Estimated by a model fitted to DFT

compound  functional  remark  result
ZrC (100) (Fm-3m)/Pd (111) (Fm-3m) interface  estimated r2SCAN+rVV10  -  work of separation per unit area 3.2 J/m²
YGe (010) (Cmcm)/CuInSe2 (110) (I-42d) interface  estimated r2SCAN+rVV10  this method failed a lab check: work of separation  work of separation per unit area 1.57 J/m²
P63/mmc Cd(10-11) on Fm-3m Pd(110)  estimated r2SCAN+rVV10  -  work of separation per unit area 3.56 J/m²
YH2 (111) (Fm-3m)/BaHBr (001) (P4/nmm) interface  estimated r2SCAN+rVV10  this method failed a lab check: work of separation  work of separation per unit area 0.29 J/m²
F-43m InAs(110) on R-3c NdAlO3(11-20)  estimated r2SCAN+rVV10  -  work of separation per unit area 0.78 J/m²
interface between Y (0001) and rock salt-structured TaN (110)  estimated r2SCAN+rVV10  this method has passed no lab check, and failed one on pairs that react  interface separation energy 3.92 J/m²
P63/mmc Be(10-10) on P2/c YTaO4(001)  estimated r2SCAN+rVV10  this method failed a lab check: work of separation  work of separation per unit area 1.57 J/m²
P21 Te2O5(100) on R-3m Ba2PCl(0001)  estimated r2SCAN+rVV10  -  work of separation per unit area 1.17 J/m²
Re(0001) on Ti-ended Ti2AlC(0001) (211 MAX structure)  estimated r2SCAN+rVV10  this method has passed no lab check, and failed one on pairs that react  interface separation energy 5.29 J/m²
Co2Al9 (001) (P21/c)/K2S (111) (Fm-3m) interface  estimated r2SCAN+rVV10  this method failed a lab check: work of separation  work of separation per unit area 0.47 J/m²
AgInS2 (101) (I-42d)/RbYS2 (0001) (R-3m) interface  estimated r2SCAN+rVV10  -  work of separation per unit area 0.31 J/m²
AlTi4N3 (0001) (P63/mmc)/FeSn (10-10) (P6/mmm) interface  estimated r2SCAN+rVV10  -  work of separation per unit area 3.51 J/m²
P63/mmc CuS(0001) on P-3m1 HfTe2(0001)  estimated r2SCAN+rVV10  -  work of separation per unit area 0.59 J/m²
IrGe (001) (Pnma)/ZrTe (11-20) (P-6m2) interface  estimated r2SCAN+rVV10  -  work of separation per unit area 2.19 J/m²
NbN (100) (Fm-3m)/Ta3Al2C (100) (P4132) interface  estimated r2SCAN+rVV10  -  work of separation per unit area 3.76 J/m²
I4/mmm NbPd3(112) on P6/mmm YGa2(10-11)  estimated r2SCAN+rVV10  -  work of separation per unit area 3.05 J/m²